HfMg3Al20Zn3Ga (space group P4/mmm)
functional: ML-DFT (r2SCAN)
interband contribution to ε2 at 2 eV: 35.7

Sb6Cu2Ag (space group Immm)
functional: ML-DFT (r2SCAN)
interband contribution to ε2 at 2 eV: 21.3

Y2In (space group C2/m)
functional: ML-DFT (r2SCAN)
interband contribution to ε2 at 2 eV: 18.0

La5Au2Zn5 (space group C2/m)
functional: ML-DFT (r2SCAN)
interband contribution to ε2 at 2 eV: 13.9

Ti2Nb4Mo3 (space group P-3m1)
functional: ML-DFT (r2SCAN)
interband contribution to ε2 at 2 eV: 24.1

MnNb9Zn5Ga6Mo3 (space group Cmmm)
functional: ML-DFT (r2SCAN)
interband contribution to ε2 at 2 eV: 26.3

LaFe2 (space group Fd-3m)
functional: ML-DFT (r2SCAN)
interband contribution to ε2 at 2 eV: 24.9

Ag6Sn2As (space group P-62m)
functional: ML-DFT (r2SCAN)
interband contribution to ε2 at 2 eV: 20.3